| formula | theory | remark | work of separation (WoS) [J/m2] |
|---|---|---|---|
| Cr(110) coating on La2O3(0001) | ML-r²SCAN+rVV10 | this method failed a lab check | 1.68 |
| Ru(0001) coating on ZrSi(210) | ML-r²SCAN+rVV10 | this method failed a lab check | 4.24 |
| Cu3Au(111) coating on tetragonal zirconia-type ZrO2(101) | ML-r²SCAN+rVV10 | this method failed a lab check | 0.85 |
| Sr(111) coating on Mo-ended MoC(0001) | ML-r²SCAN+rVV10 | this method failed a lab check | 1.89 |
| Pb(111) coating on rutile-type GeO2(110) | ML-r²SCAN+rVV10 | this method failed a lab check | 0.82 |
| Pb(001) coating on rutile-type TiO2(101) | ML-r²SCAN+rVV10 | this method failed a lab check | 0.45 |
| Rh(111) coating on SrSnO3(001) | ML-r²SCAN+rVV10 | this method failed a lab check | 1.92 |
| TiAl(101) coating on Ti-ended TiB2(0001) | ML-r²SCAN+rVV10 | this method failed a lab check | 4.39 |
| Cr(110) coating on NiSi(011) | ML-r²SCAN+rVV10 | this method failed a lab check | 3.73 |
| CoAl(110) on MgGa2O4(001) (spinel structure) | ML-r²SCAN+rVV10 | this method failed a lab check | 0.93 |
| Ir(001) coating on Ti-ended Ti3SiC2(0001) | ML-r²SCAN+rVV10 | this method failed a lab check | 6.54 |
| Pt3Sn(111) coating on Ta2Si(101) | ML-r²SCAN+rVV10 | this method failed a lab check | 4.20 |